Values estimated by a neural network for known or invented materials.

ML-r2SCAN+rVV10 run on Fddd RuGa₂ (001)/Fm3̄m ZrO₂ (110) stack (remark: this method failed a lab check) finished: interfacial work of separation = 1.49 J/m2
ML-r2SCAN+rVV10 run on C₁₀H₈I₂Zr₂O₂Pb (C2/c) finished: predicted energy gap = 2.25 eV